| Formula | Space group | System | Method | Remark | Result |
|---|---|---|---|---|---|
| K2SnTeSe | P21/m | - | ML-r2SCAN+rVV10 | - | predicted band-gap energy 1.09 eV |
| La5Pt2Hg3 | Cmcm | - | ML-r²SCAN | - | electrical resistivity at 300 K 154 μΩ-cm |
| Rb3Pr2YTe3S3 | C2/c | - | ML-r2SCAN+rVV10 | - | effective mass of electrons 0.59 m_0 |
| cubic Cs2TeCl6 (110) on perovskite GdScO3 (100) | - | - | ML-r2SCAN+rVV10 | this method failed a lab check | interface separation energy 0.53 J m⁻² |
| cubic CsF (110) on a tetragonal Cu2CdSiTe4 (001) substrate | - | - | ML-r2SCAN+rVV10 with HSE06 band edges | - | valence band lineup (CsF measured from Cu2CdSiTe4) -3.71 eV |
| Ba4P2Te | Pnma | (001) surface plane | ML-r2SCAN+rVV10 | - | surface energy γ 0.54 J m⁻² |
| Rh on ZnO(000-1) | - | - | ML-r2SCAN with HSE06 band edges | this method failed a lab check | φ_Bn 0.18 eV |
| PuZn2Cd2TeO10 | C2/c | - | ML-r²SCAN | - | E_form -1.63 eV per atom |
| Si–a-Ta0.6Sc0.4O2.1 interface | - | - | ML-r2SCAN with hybrid band edges | a learned potential made the glass; this method failed a lab check | conduction-edge offset (barrier for electrons) 0.91 eV |
| amorphous Ag46Si40Al14 oxide | - | - | ML-r2SCAN+rVV10 | a learned potential made the glass | density 4.43 g/cc |
| PdCdI6 | R-3 | - | ML-r2SCAN+rVV10 | - | predicted band-gap energy 0.40 eV |
| film of cubic LaPt2 (111) on orthorhombic Pb2OClF (010) | - | - | ML-r2SCAN+rVV10 with HSE06 band edges | this method failed a lab check | φ_Bn 0.58 eV |